Q: What does ML-RPBE give for the monoclinic Th7Fe13Ge16B(13-1) surface [C2/m, monoclinic]?
A: The RPBE adsorption energy of OH is -1.31 eV.

Q: What does ML-HSE06+SOC give for the AlAs0.0625Sb0.9375/InAs0.8125Sb0.1875 heterojunction on InAs(001) (remark: this method failed a lab check)?
A: The ΔEc (InAs0.8125Sb0.1875 relative to AlAs0.0625Sb0.9375) is -1.33 eV.

Q: What does ML-r²SCAN give for cubic Cr14CdRu6 [Im-3m, cubic]?
A: The bulk modulus is 148 GPa.

Q: What does ML-r2SCAN+rVV10 give for hexagonal Ba3BiBO3 [P6_3/mmc, hexagonal]?
A: The hole effective mass mp* is 0.69 m₀.

Q: What does ML-r²SCAN give for the orthorhombic SrGaAl(001) surface [Pnma, orthorhombic]?
A: The E_vac − EF is 2.62 eV.

Q: What does ML-r²SCAN give for monoclinic ZrTi4Ag8 [C2/m, monoclinic]?
A: The heat of formation is 0.01 eV per atom.

Q: What does ML-r2SCAN, without spin-orbit coupling, over all directions give for orthorhombic CdMgS2 [Pca2_1, orthorhombic]?
A: The CBM effective mass is 0.247 m₀.

Q: What does ML-r²SCAN give for Nb6WPt [I4/mmm]?
A: The ħω_p is 4.89 eV.

Q: What does ML-r²SCAN give for the (001) surface of Ba2SrO3 [P21/c]?
A: The specific surface energy is 0.51 J m⁻².

Q: What does ML-r2SCAN+rVV10 with HSE06 band edges give for Pnma SrSnO3(001) on F-43m ScNiSb(110)?
A: The ΔEv (SrSnO3 relative to ScNiSb) is -3.57 eV.

Q: What does ML-r2SCAN+rVV10 give for trigonal KNi2Bi [P-3m1, trigonal]?
A: The bulk modulus is 32.7 GPa.

Q: What does ML-HSE give for a Sr-site vacancy in orthorhombic LiSrLaS3 [Pnma, orthorhombic] (remark: further charges may be stable)?
A: The (0/1-) defect level above the top of the valence band is 0.72 eV.

Q: What does ML-r²SCAN give for glassy Al0.58Mg0.38Si0.04O1.33 (remark: a learned potential made the glass)?
A: The static k value is 8.7.

Task: estimate the ML-r²SCAN result for the ZrGe/diamond(110) interface.
Answer: interface energy E_int 3.57 J m⁻²

Q: What does ML-r2SCAN+rVV10 with HSE06 band edges give for K vacancy in RbKS [Pnma] (in the growth that favours it most) (remark: further charges may be stable)?
A: The midgap formation energy is 0.16 eV.

Task: estimate the ML-r²SCAN result for a-(In₂O₃)₀.₃₂₅(ZnO)₀.₂₉₁(ZrO₂)₀.₁₈₅(SnO₂)₀.₁₉₉ (remark: a learned potential made the glass).
Answer: static k value 16.8

Task: estimate the ML-r2SCAN+rVV10 result for KTlCdBr6 [P312].
Answer: hole effective mass mp* 5.2 m₀

Q: What does ML-r²SCAN give for the (100) surface of AgGa5S8 [F-43m]?
A: The specific surface energy is 0.30 J m⁻².

Task: estimate the ML-r²SCAN result for the interface between largely disordered PbNi and a-ZrO2, with 7 O/nm² at the interface (remark: a learned potential made the glass; this method failed a lab check).
Answer: eWF 4.88 eV

Q: What does ML-r²SCAN give for glassy Mg0.75Al0.21Ta0.04O1.165 (remark: a learned potential made the glass)?
A: The formation energy per atom (ΔEf) is -2.87 eV per atom.

Task: estimate the ML-HSE06+SOC result for the Hg0.0625Zn0.125Cd0.8125S0.5Se0.1875Te0.3125/Hg0.1875Cd0.1875Mg0.625S0.9375Te0.0625 heterojunction on InAs(110) (remark: this method failed a lab check).
Answer: ΔEv (Hg0.0625Zn0.125Cd0.8125S0.5Se0.1875Te0.3125 relative to Hg0.1875Cd0.1875Mg0.625S0.9375Te0.0625) 0.52 eV

Task: estimate the ML-r²SCAN result for orthorhombic Cu2CdSiTe2Se2 [Fmm2, orthorhombic].
Answer: Tr(κL)/3 of the isotopically pure material at room temperature (BTE, r2SCAN functional) 3.20 W/(m K)

Q: What does ML-r2SCAN+U give for the rhombohedral Ca3Cd(O2)4(0001) surface [R-3, rhombohedral]?
A: The specific surface energy is 0.74 J m⁻².

Task: estimate the ML model of a learned potential result for amorphous Ge49Te51.
Answer: density (d) 5.37 g cm⁻³

Q: What does ML-HSE06+SOC give for the InAs/Al0.25Ga0.75Sb heterojunction on InP(001) (remark: this method failed a lab check)?
A: The ΔEv (InAs relative to Al0.25Ga0.75Sb) is -0.60 eV.

Q: What does ML-HSE give for the trigonal Ba3P6O6N8(0001) surface [P-3, trigonal] (from the bulk band edges)?
A: The ionisation energy is 4.28 eV.

Q: What does an ML model of the study of adsorption in HSE06+D4 (starting from r2SCAN's structures) give for the tetragonal ZrPt2Al5(114) surface [I4/mmm, tetragonal]?
A: The adsorption energy ΔE_H calculated with HSE06+D4 is -0.73 eV.

Task: estimate the ML-r2SCAN+U result for rhombohedral AgRuO3 [R-3c, rhombohedral].
Answer: hole effective mass mp* 1.65 m₀

Task: estimate the ML-r2SCAN+rVV10 with HSE06 band edges result for an Al dopant on a Zn site in orthorhombic Zn5Se4S [Imm2, orthorhombic] (growth conditions most conducive to defect formation) (remark: further charges may be stable).
Answer: midgap formation energy -0.16 eV

Q: What does ML-r²SCAN give for tetragonal Ca3Ag2Ga [P4/mmm, tetragonal]?
A: The ħω_p is 5.33 eV.

Task: estimate the ML-r2SCAN+rVV10 with HSE06 band edges result for a cubic HoMg(110) contact on cubic MgO(100) (remark: this method failed a lab check; 4f levels left out).
Answer: electron barrier height 1.92 eV

Q: What does ML-HSE06 on a learned potential's paths give for Ba migration by the interstitial mechanism in BaCu2O2 [I41/amd] (charge: 2, path: the easiest)?
A: The Em is 0.49 eV.